1. cobaltite (cobalt arsenic sulfide), neutral Co vacancy, cobalt-rich environment: ML-DFT (r2SCAN) formation enthalpy 3.19 eV
2. hexagonal YRhOsS5 [P63mc], neutral S vacancy, sulfur-rich environment: ML-hybrid DFT (HSE06) formation enthalpy 2.29 eV
3. monoclinic SiSO5 [C2/c], neutral O vacancy, oxygen-rich environment: ML-DFT (r2SCAN) formation enthalpy 2.53 eV
4. KSr7Sb3Te3 [R3], neutral Te vacancy, Te-rich: ML-r²SCAN+rVV10 formation enthalpy 4.69 eV
5. tetragonal AgCuGaAlS4 [I-4], neutral S vacancy, sulfur-rich environment: ML-r²SCAN+rVV10 formation enthalpy 2.96 eV
6. monoclinic Mg3Ti27N32 [Cm], neutral Mg vacancy, magnesium-rich environment: ML-DFT (r2SCAN) formation enthalpy 1.77 eV
7. monoclinic Bi4V2O11 [P2/c], neutral Bi vacancy, bismuth-rich environment: ML-DFT (r2SCAN) formation enthalpy 5.69 eV
8. Ca2Ti2Sb2OF2 [I4/mmm], neutral Ti vacancy, Ti-rich: ML-DFT (r2SCAN) formation enthalpy 2.26 eV
9. NiMo2O6 [P42/mnm], neutral O vacancy, O-rich: ML-r²SCAN+U formation enthalpy 4.29 eV
10. rhombohedral Zr3TiNb3N8 [R-3m], neutral N vacancy, nitrogen-rich environment: ML-DFT (r2SCAN) formation enthalpy 2.27 eV
11. tetragonal Pm29CdN29S [P4/m], neutral N vacancy, nitrogen-rich environment: ML-DFT (r2SCAN) formation enthalpy 1.21 eV
12. Ta49Zn11Si12 [P422], neutral Ta vacancy, Ta-rich: ML-DFT (r2SCAN) formation enthalpy 0.30 eV